Machine-learning estimates, not calculations

When P-6m2 MoP(10-11) on P-3m1 Ni2In3(01-11) is calculated with surrogate r2SCAN+rVV10, the work of separation W_sep is 2.42 J/m2.